Values estimated by a neural network (not simulated directly).

Zr2AgAu3 (space group Cm)
functional: ML-r²SCAN
mean sound speed: 2.1 km/s

La1 Mg1 Zn3 (space group I-4m2)
functional: ML-r²SCAN
mean sound speed: 2.6 km/s

As1 B1 Cr1 Fe1 Pd1 (space group I4mm)
functional: ML-r²SCAN
mean sound speed: 3.1 km/s

In1 N1 Sn2 (space group P4/mmm)
functional: ML-r²SCAN+rVV10
mean sound speed: 2.0 km/s

Au1 Er2 Ge5 Lu1 Ni7 (space group P4/mmm)
functional: ML-r²SCAN
mean sound speed: 2.5 km/s

Fe2 In9 Y4 Zn3 (space group P1)
functional: ML-r²SCAN
mean sound speed: 2.4 km/s

O4 Sm2 Zn1 (space group Pnma)
functional: ML-r²SCAN
mean sound speed: 2.9 km/s

C10H15NO (space group P21)
functional: ML-r²SCAN+rVV10
mean sound speed: 2.4 km/s